compound & symmetry & method & predicted E_gap [eV] \\
\hline
HSY & P63/mmc & ML-HSE06 & 2.89 \\
YAg3Ni4O12 & Im-3 & ML-HSE06 & 0.00 \\
O12P2SrTi2W & P-3m1 & ML-HSE06 & 1.05 \\
CdGeKSe4Tl & I222 & ML-HSE06 & 2.27 \\
Hf6SiGeO16 & I-42m & an ML model of an optimally tuned hybrid with spin-orbit coupling & 7.04 \\
F26Na8Si3Tl2 & R-3m & ML-HSE06 & 5.78 \\
ClH2INaO4Sr2 & P21/c & an ML model of an optimally tuned hybrid with spin-orbit coupling & 5.59 \\
Pd7RhSe8 & P-4 & ML-HSE06 & 0.00 \\